These calculated values have been blurred a little, so none is exact

Zr hopping between interstitial positions in HfSiO4 (No. 141) (zircon-type, doubly positive) was studied in approximate DFT (r2SCAN), where its [0 0 1] migration barrier equals 0.26 eV.